Machine-learning estimates, not calculations

Crystal, Theory, Remark, Work of separation [J/m²]
ZrRu(100) [Pm-3m] deposited on CsPbF₃(100) [Pm-3m], ML-r2SCAN+rVV10, this method failed a lab check: work of separation, 1.79
Fm-3m ZrB12(100) on Cmcm TaB(010), ML-r2SCAN+rVV10, -, 4.86
Si(100) [Fd-3m] deposited on RbCaF₃(100) [Pm-3m], ML-r2SCAN+rVV10, -, 0.58
NaCl(100) [Fm-3m] deposited on Al₂O₃(100) [C2/m], ML-r2SCAN+rVV10, -, 0.3
IrGe(001) [Pnma] deposited on KYS₂(0001) [R-3m], ML-r2SCAN+rVV10, this method failed a lab check: work of separation, 0.38
NiSb(0001) [P6₃/mmc] deposited on CuInO₂(01-12) [R-3m], ML-r2SCAN+rVV10, this method failed a lab check: work of separation, 1.86
Fm-3m Rh2P(110) on R-3m YOF(0001), ML-r2SCAN+rVV10, this method failed a lab check: work of separation, 0.39
P213 PdGa(100) on I4/mmm In(101), ML-r2SCAN+rVV10, -, 1.68
HfRu(110) [Pm-3m] deposited on ZnTe(110) [F-43m], ML-r2SCAN+rVV10, this method failed a lab check: work of separation, 1.67
ThGe(100) [Fm-3m] deposited on HfO₂(110) [Fm-3m], ML-r2SCAN+rVV10, this method failed a lab check: work of separation, 1.35
Ru(10-11) [P6₃/mmc] deposited on CaMg₂Bi₂(0001) [P-3m1], ML-r2SCAN+rVV10, this method failed a lab check: work of separation, 2.13
TiRe(111) [Pm-3m] deposited on MoSe₂(0001) [P6₃/mmc], ML-r2SCAN+rVV10, this method failed a lab check: work of separation, 1.56
P63/mmc Pt2Si3(10-10) on Fm-3m TiN(100), ML-r2SCAN+rVV10, -, 1.55
NiAs(10-10) [P6₃/mmc] deposited on CuAlS₂(110) [I-42d], ML-r2SCAN+rVV10, this method failed a lab check: work of separation, 1.1
MgCl₂(0001) [P-3m1] deposited on Ba₃P₄(100) [Fdd2], ML-r2SCAN+rVV10, -, 0.18
Y₂GeO₅(20-1) [C2/c] deposited on GaSe(0001) [P-6m2], ML-r2SCAN+rVV10, -, 0.37